* IrGa contact to AlN(0001): ML-r2SCAN interface energy 1.7 J/m²
* Mo2N contact to AlGaN2(0001): ML-r2SCAN interface energy 1.3 J/m²